Surrogate-model predictions

Formula, Method, Remark, Result
C49 ZrSi2 (021) on top of bcc V (110), ML-estimated r2SCAN+rVV10, -, separation work 4.32 J m-2
orthorhombic Ag2SO4 (001) on top of orthorhombic LaYO3 (110), ML-estimated r2SCAN+rVV10, -, separation work 1.45 J m-2
InSe (0001) [P-6m2] on top of hexagonal InN (0001)A, ML-estimated r2SCAN+rVV10, -, separation work 0.69 J m-2
tetragonal CuAu (110) on top of CsCl-type TbZn (110), ML-estimated r2SCAN+rVV10, -, separation work 2.88 J m-2
Fe (110) on Mo-terminated A15-structured Mo3Si (001), ML-estimated r2SCAN+rVV10, "this method has passed no lab check, and failed one on pairs that react", ideal work of separation (W_sep) 4.98 J m-2
Pnma FeB(210) on Fm-3m MgS(100), ML-estimated r2SCAN+rVV10, this method failed a lab check: work of separation, separation work 0.66 J m-2
tetragonal ZnGeP2 (110) on top of rhombohedral RbErO2 (10-14), ML-estimated r2SCAN+rVV10, -, separation work 0.72 J m-2
orthorhombic KO (111) on top of rhombohedral CaMgC2O6 (10-14), ML-estimated r2SCAN+rVV10, -, separation work 0.41 J m-2
P42/mnm ZnSb2O6(100) on F-43m LiZnN(110), ML-estimated r2SCAN+rVV10, -, separation work 1.33 J m-2
orthorhombic NiSi (001) on top of orthorhombic Co2Si (001), ML-estimated r2SCAN+rVV10, -, separation work 3.93 J m-2
hexagonal WC (10-10) on top of orthorhombic PtGe (001), ML-estimated r2SCAN+rVV10, -, separation work 2.71 J m-2
F-43m GaAs(110) on I4mm BaSrTi2O6(100) [perovskite (110)], ML-estimated r2SCAN+rVV10, -, separation work 1.2 J m-2
tetragonal Nb5Ge3 (110) on top of tetragonal HfSiS (001), ML-estimated r2SCAN+rVV10, -, separation work 1.95 J m-2
hexagonal WC (10-10) on top of C15 NdMg2 (100), ML-estimated r2SCAN+rVV10, -, separation work 3.29 J m-2
Pm-3m PrHg(110) on C2/m TiO(20-1), ML-estimated r2SCAN+rVV10, -, separation work 1.78 J m-2
C15 YPt2 (100) on top of cubic Cu3TaSe4 (110), ML-estimated r2SCAN+rVV10, this method failed a lab check: work of separation, separation work 1.72 J m-2
Pm-3m TiRu(110) on Fd-3m ZnCr2O4(110), ML-estimated r2SCAN+rVV10, this method failed a lab check: work of separation, separation work 2.72 J m-2
hexagonal Ru (10-11) on top of hexagonal YB2 (10-11), ML-estimated r2SCAN+rVV10, -, separation work 3.99 J m-2
orthorhombic ScSi (111) on top of cubic Ir (111), ML-estimated r2SCAN+rVV10, -, separation work 4.43 J m-2
orthorhombic PtGe2 (110) on top of TiSi2 (001) [Fddd], ML-estimated r2SCAN+rVV10, -, separation work 2.09 J m-2
Fd-3m ZnCr2O4(110) on F-43m NdPdBi(110), ML-estimated r2SCAN+rVV10, -, separation work 2.04 J m-2
delafossite PtCoO2 (01-12) on top of tetragonal Sm2O2Te (103), ML-estimated r2SCAN+rVV10, this method failed a lab check: work of separation, separation work 1.51 J m-2
tetragonal WSi2 (101) on top of orthorhombic YSi (111), ML-estimated r2SCAN+rVV10, -, separation work 2.34 J m-2
tetragonal MnIr (110) on top of trigonal TiSe2 (0001), ML-estimated r2SCAN+rVV10, -, separation work 1.57 J m-2